Machine-learning estimates, not calculations

Calculations on Im-3m Nb(100) on Fd-3m LaRu2(111) with ML-r2SCAN+rVV10 yield a work of separation of 3.57 J/m².
With ML-r2SCAN+rVV10, we obtain for a Be(0001) coating on V-terminated V₂AlC(0001) (211 MAX structure) (remark: this method has passed no lab check, and failed one on pairs that react) a work of separation of 4.66 J/m².
Calculations on a CuAu(101) coating on PtSi(210) (MnP structure) with ML-r2SCAN+rVV10 (remark: this method has passed no lab check, and failed one on pairs that react) yield a work of separation of 2.36 J/m².
With ML-r2SCAN+rVV10, we obtain for hexagonal ZrB₂(101̄1)/t-ZrO₂(100) (remark: this method failed a lab check: work of separation) a work of separation of 1.79 J/m².
Calculations on a Fe(110) coating on Si₃N₄(101̄0) (α-silicon nitride structure) with ML-r2SCAN+rVV10 (remark: this method failed its lab check) yield a work of separation of 2.72 J/m².
Calculations on rutile-type RuO₂(110)/chalcopyrite CuInTe₂(001) with ML-r2SCAN+rVV10 (remark: this method failed a lab check: work of separation) yield a work of separation of 1.15 J/m².
Calculations on body-centered cubic W(111)/tetragonal Ba₄As₂O(101) with ML-r2SCAN+rVV10 (remark: this method failed a lab check: work of separation) yield a work of separation of 1.39 J/m².
With ML-r2SCAN+rVV10, we obtain for trigonal Ti₂O(011̄1)/orthorhombic RuAs₂(010) (remark: this method failed a lab check: work of separation) a work of separation of 2.93 J/m².
With ML-r2SCAN+rVV10, we obtain for orthorhombic Ca₂Si(011)/half-Heusler ZrCoBi(110) a work of separation of 1.5 J/m².
Calculations on hexagonal NbAu₂(101̄0)/tetragonal Ni₂B(211) with ML-r2SCAN+rVV10 yield a work of separation of 4.52 J/m².
With ML-r2SCAN+rVV10, we obtain for hexagonal La(0001)/tetragonal Nb₂₁S₈(110) a work of separation of 2.93 J/m².
Calculations on cubic LaNi₂(110)/tetragonal KAlF₄(001) with ML-r2SCAN+rVV10 (remark: this method failed a lab check: work of separation) yield a work of separation of 0.66 J/m².
With ML-r2SCAN+rVV10, we obtain for orthorhombic perovskite YScO₃(001)/cubic ZrOS(110) a work of separation of 2.06 J/m².
Calculations on rutile-type RuO₂(110)/cubic SrS(100) with ML-r2SCAN+rVV10 (remark: this method failed a lab check: work of separation) yield a work of separation of 0.93 J/m².
With ML-r2SCAN+rVV10, we obtain for hexagonal ZrB₂(101̄1)/monoclinic Ga₂O₃(100) (remark: this method failed a lab check: work of separation) a work of separation of 1.16 J/m².
With ML-r2SCAN+rVV10, we obtain for hexagonal Ho(0001)/tetragonal TaMoN(001) a work of separation of 2.59 J/m².
Calculations on A15 Nb₃Au(100)/A15 Nb₃Te(100) with ML-r2SCAN+rVV10 yield a work of separation of 4.69 J/m².
With ML-r2SCAN+rVV10, we obtain for CaCu5-type ThIr₅(101̄0)/L12-ordered CuAu₃(110) a work of separation of 3.36 J/m².
With ML-r2SCAN+rVV10, we obtain for cubic AuZn(111)/WC-type ZrTe(112̄0) a work of separation of 1.76 J/m².
With ML-r2SCAN+rVV10, we obtain for orthorhombic LaRh(001)/B2 NdCd(100) a work of separation of 2.21 J/m².
Calculations on I-42d CaGeN2(001) on P63mc GaN(11-20) with ML-r2SCAN+rVV10 yield a work of separation of 2.56 J/m².
Calculations on Fdd2 Y3Ge5(001) on Pnma LaLuO3(100) with ML-r2SCAN+rVV10 (remark: this method failed a lab check: work of separation) yield a work of separation of 1.09 J/m².
With ML-r2SCAN+rVV10, we obtain for β-Co(100)/hexagonal SrCuAs(0001) (remark: this method failed a lab check: work of separation) a work of separation of 0.86 J/m².
With ML-r2SCAN+rVV10, we obtain for L12-ordered CuAu₃(100)/CuAu-type NbIr(101) a work of separation of 3.55 J/m².
Calculations on α-Ga(100)/cubic HfRu(110) with ML-r2SCAN+rVV10 yield a work of separation of 3.02 J/m².
Calculations on a TiAl(101) coating on Ga₂O₃(100) (β-gallia structure) with ML-r2SCAN+rVV10 (remark: this method failed a lab check: a work of adhesion's change between two substrates) yield a work of separation of 1.29 J/m².
With ML-r2SCAN+rVV10, we obtain for Pm-3m YPd3(100) on P4/nmm ThOS(001) (remark: this method failed a lab check: work of separation) a work of separation of 1.71 J/m².
Calculations on orthorhombic TiGe₂(001)/trigonal SiTe₂(101̄0) with ML-r2SCAN+rVV10 yield a work of separation of 1.23 J/m².
Calculations on cubic RhSi(111)/cubic Mo₃Si(111) with ML-r2SCAN+rVV10 yield a work of separation of 5.06 J/m².
With ML-r2SCAN+rVV10, we obtain for Pm-3m RbAu(110) on F-43m GaAs(110) a work of separation of 0.67 J/m².
With ML-r2SCAN+rVV10, we obtain for rhombohedral TlBiTe₂(0001)/tetragonal Nd₂O₂Te(103) a work of separation of 0.37 J/m².
Calculations on B2 TbZn(110)/cubic TiRu(110) with ML-r2SCAN+rVV10 yield a work of separation of 3.36 J/m².